{"compound": "UTlOBr₄", "space_group": "C2/m, no. 12", "method": "ML-r2SCAN+rVV10", "predicted bandgap energy [eV]": 1.3}
{"compound": "PdN₂O₆", "space_group": "P2₁/c, no. 14", "system": "v_Pd migration, ion charge: 2, path: the easiest", "method": "ML-HSE06 on a learned potential's paths", "barrier height for migration [eV]": 1.6}
{"compound": "amorphous W43Y57", "method": "ML-DFT (r2SCAN)", "remark": "a learned potential made the glass", "energy of formation from the elements [eV per atom]": 0.4}
{"compound": "MgSrF₄(010) slab", "space_group": "Cmc2₁, no. 36", "method": "ML-r2SCAN+rVV10", "valence band maximum below the vacuum level [eV]": 8.6}
{"compound": "AlFeCu₂O₄", "space_group": "Pmn2₁, no. 31", "method": "ML-DFT (r2SCAN)", "shear modulus [GPa]": 36}
{"compound": "bilayer Fe3S4", "method": "ML-r2SCAN+rVV10", "remark": "this method failed a lab check", "work of adhesion [J/m²]": 0.38}
{"compound": "Ge/In₀.₀₆₂₅Ga₀.₉₃₇₅As₀.₀₆₂₅P₀.₉₃₇₅ interface on AlP(001)", "method": "ML-HSE06 + SOC", "remark": "this method failed a lab check", "conduction band step from the first layer to the second layer [eV]": 0.2}
{"compound": "ordered Sr₀.₅Ca₀.₅Y", "space_group": "P4mm, no. 99", "system": "neutral missing Sr atom, Sr-rich growth conditions", "method": "ML-DFT (r2SCAN)", "formation enthalpy [eV]": 1.2}